AsNiO<sub>7</sub>Tc (P-3); ML-r²SCAN+U and HSE06; static k value: 7.9
PrS6Tb3 (P21/m, No. 11); ML-r2SCAN meta-GGA; static k value: 15.6
CuZn2GaSe4 (I-42m); ML-r2SCAN meta-GGA; static k value: 10.4
W7Sb8Se14 (P3); ML-r²SCANh; static k value: 13.3
CaGd<sub>2</sub>O<sub>4</sub> (P2<sub>1</sub>/c); ML-r²SCANh; static k value: 22.3
Dy<sub>2</sub>Mn<sub>2</sub>S<sub>4</sub>Te (C222<sub>1</sub>); ML-r²SCAN+rVV10; static k value: 17.7
InMgScSe<sub>4</sub> (Imma); ML-r²SCAN and r²SCAN+rVV10; static k value: 13.6
Tl2BaTe2 (R-3m); ML-r²SCAN+rVV10; static k value: 18.4
CCdN<sub>2</sub> (P2<sub>1</sub>/c); ML-r²SCAN and r²SCAN+rVV10; static k value: 9.9
MnFeS2 (P-4m2); ML-r²SCAN+U+rVV10 and HSE06; static k value: 9.9
Be<sub>2</sub>CoCuO<sub>4</sub> (P-3m1); ML-r²SCAN+U+rVV10 and HSE06; static k value: 8.0
CaMgTe2 (R-3m); ML-r²SCAN and r²SCAN+rVV10; static k value: 14.6